Predictions of a model fitted to DFT for materials that may not exist (not first-principles results):

amorphous Cu84Mg12Si4 oxide; ML-r2SCAN+rVV10 (remark: a learned potential made the glass); energy of formation: -1.39 eV/atom
non-crystalline Si0.61Y0.34Al0.05Ox; ML-HSE06 (remark: a learned potential made the glass); estimated E_g (with band tails): 5.80 eV
Rb2HgP2O7 (No. 14), neutral vacancy on the Rb sublattice, at the Rb-rich extreme; ML-r2SCAN; ΔE_f: 5.20 eV
Ba6Lu2Sn3Te6Se9 (No. 9); ML-HSE06; estimated bandgap energy: 1.94 eV
non-crystalline SiTiTaOx (Si:Ti:Ta = 86:10:4); ML-r2SCAN (remark: a learned potential made the glass); ΔE_f: -2.94 eV/atom
orthorhombic Rb2S3(100)/rhombohedral GeSb2Te4(0001) interface; ML-r2SCAN+rVV10 with HSE06 band edges; valence-band offset (Rb2S3 minus GeSb2Te4): -0.83 eV
Y6Ge2PSe3 (C2/m); ML-r2SCAN; bare plasma frequency ω_pl: 3.13 eV
SrBi15Zr12O48 (No. 1); ML-r2SCAN; estimated bandgap energy: 0.09 eV